Q: What does ML-DFT (r2SCAN) give for the Al host with Cl solute at T = 750 K?
A: The free energy of solute segregation to grain boundaries is -1.40 eV.

Q: What does ML-DFT (r2SCAN) give for O in Al at 400 K?
A: The free energy of solute segregation to grain boundaries is -0.37 eV.

Task: estimate the ML-DFT (r2SCAN) result for N in Cu at 850 K.
Answer: free energy of solute segregation to grain boundaries -0.57 eV

Q: What does ML-DFT (r2SCAN) give for the Mo host with Co solute at T = 800 K?
A: The free energy of solute segregation to grain boundaries is -1.03 eV.

Task: estimate the ML-DFT (r2SCAN) result for Ge in Co at 600 K.
Answer: free energy of solute segregation to grain boundaries -0.32 eV

Task: estimate the ML-DFT (r2SCAN) result for the W host with La solute at T = 900 K.
Answer: free energy of solute segregation to grain boundaries -2.68 eV

Q: What does ML-DFT (r2SCAN) give for the Au host with Fe solute at T = 650 K?
A: The free energy of solute segregation to grain boundaries is -0.10 eV.

Q: What does ML-DFT (r2SCAN) give for Mn in Al at 650 K?
A: The free energy of solute segregation to grain boundaries is -0.09 eV.

Task: estimate the ML-DFT (r2SCAN) result for the Ti host with Cr solute at T = 800 K.
Answer: free energy of solute segregation to grain boundaries -0.19 eV

Task: estimate the ML-DFT (r2SCAN) result for C in an hcp Co matrix (T = 600 K).
Answer: free energy of solute segregation to grain boundaries -0.56 eV

Q: What does ML-DFT (r2SCAN) give for the Ti host with Pt solute at T = 900 K?
A: The free energy of solute segregation to grain boundaries is -0.42 eV.

Task: estimate the ML-DFT (r2SCAN) result for the Ni host with As solute at T = 450 K.
Answer: free energy of solute segregation to grain boundaries -0.66 eV

Task: estimate the ML-DFT (r2SCAN) result for the Ag host with Zr solute at T = 600 K.
Answer: free energy of solute segregation to grain boundaries -0.14 eV

Task: estimate the ML-DFT (r2SCAN) result for Li in Co at 800 K.
Answer: free energy of solute segregation to grain boundaries -0.23 eV

Task: estimate the ML-DFT (r2SCAN) result for H in an hcp Co matrix (T = 450 K).
Answer: free energy of solute segregation to grain boundaries -0.19 eV

Q: What does ML-DFT (r2SCAN) give for the Pt host with Rh solute at T = 750 K?
A: The free energy of solute segregation to grain boundaries is 0.06 eV.